{"compound": "Ni3HfCa2Ba2As2F8", "space_group": "Pmc2_1", "method": "ML-r2SCAN meta-GGA", "G [GPa]": 34.6}
{"compound": "AlMo2Gd3O9", "space_group": "P-3c1", "method": "ML-r2SCAN+U", "G [GPa]": 77}
{"compound": "Sc2MnCuO5", "space_group": "P-6m2", "method": "ML-r2SCAN+U", "G [GPa]": 47.4}
{"compound": "MgBa3Na", "space_group": "Pmn2_1", "method": "ML-r2SCAN+rVV10", "G [GPa]": 5.2}